Estimates, from a fitted model

Columns: ML-estimated bandgap [eV]; ML-estimated melting temperature [kelvins]; ML-estimated Debye temperature θ_D [K]; ML-estimated highest phonon frequency [meV]; ML-estimated thermal conductivity [W/m·K]
Cs<sub>1.9</sub>Rb<sub>0.1</sub>Sr<sub>3</sub>P<sub>4</sub>O<sub>14</sub>, 6.66 1451 320 144 1.2
CaBi<sub>2</sub>Se<sub>3.9</sub>O<sub>0.1</sub>, 0.62 1169 180 26.5 0.79
K0.5Cs1.5TiI4Br2, 1.14 705 110 32.0 0.37
Ga<sub>1.71</sub>Fe<sub>0.29</sub>O<sub>3</sub>, 3.26 1760 570 93.9 7.1
Sr2SnO3F2, 4.29 1845 370 88.7 2.5
PbTe0.485Pt0.015Se0.35S0.15, 0.31 1172 170 8.85 0.9
CuSb<sub>0.14</sub>Bi<sub>0.86</sub>S<sub>2</sub>, 1.01 923 230 40.6 0.54
RbZr<sub>2</sub>In<sub>5</sub>S<sub>12</sub>, 1.84 1375 240 48.1 1.1
Hg<sub>0.9</sub>Cd<sub>0.1</sub>S, 1.29 989 150 40.2 0.69
GaBi<sub>0.01</sub>As<sub>0.99</sub>, 1.29 1427 340 33.5 24
Na<sub>3</sub>La<sub>2</sub>B<sub>2.88</sub>S<sub>0.12</sub>O<sub>9</sub>, 5.16 1457 410 166 1.6
Mg2Ga2S1.9O0.1Se3, 2.69 1282 260 59.4 3.0
Ge<sub>0.4</sub>RuSi<sub>0.6</sub>, 0.23 1872 440 51.9 6.8
Sr<sub>0.96</sub>Ba<sub>0.04</sub>FBiS<sub>2</sub>, 1.06 1271 230 42.2 1.5
La<sub>2</sub>CdMnO<sub>6</sub>, 1.96 1849 360 80.7 2.2
Tl<sub>2</sub>Y<sub>2</sub>Sb<sub>2</sub>S<sub>9</sub>, 1.66 1021 200 45.5 0.9
FeBiTeO<sub>6</sub> (P312), 2.35 1340 390 86.9 4.4
Ba<sub>3</sub>TlSe<sub>4</sub>Cl, 2.11 1328 170 30.1 0.56
Sr<sub>6</sub>O<sub>5</sub>Se, 4.10 2281 350 42.9 4.0
Al<sub>0.15</sub>Sb<sub>1.85</sub>Te<sub>0.3</sub>, 0.43 754 190 25.3 0.9
Cs<sub>2</sub>CuCl<sub>2</sub>Br<sub>2</sub>, 1.91 667 120 38.0 0.67
ZnAl2Se3S (P1), 3.60 1506 290 50.9 2.8
Ba2CoW0.74S0.26O6, 2.46 1841 360 110 2.3
AgO<sub>2</sub>Sm, 3.45 1996 260 71.9 4.8
Na<sub>4.2</sub>Rb<sub>0.8</sub>AlO<sub>4</sub>, 4.04 1301 420 87.6 1.8
Ag<sub>2</sub>GeF<sub>2</sub>(SeO<sub>3</sub>)<sub>2</sub>, 3.31 710 250 105 0.75
BaMn<sub>2</sub>Ag<sub>2</sub>O<sub>4</sub>, 1.78 1435 280 70.1 1.4
Mn<sub>2</sub>Cu<sub>5</sub>As<sub>4</sub>H<sub>2</sub>O<sub>18</sub> (P-1), 2.39 1104 370 189 2.5
TbScS3, 2.01 1742 330 44.6 1.5
Cu<sub>2</sub>Sn<sub>3</sub>(SbS<sub>5</sub>)<sub>2</sub>, 1.09 863 250 43.0 1.1
Na<sub>3</sub>Li<sub>9</sub>GaSb<sub>5</sub>, 1.12 1051 280 46.0 1.9
V<sub>4</sub>CdFe<sub>2</sub>S<sub>4</sub>O<sub>26</sub>, 2.10 997 410 159 2.5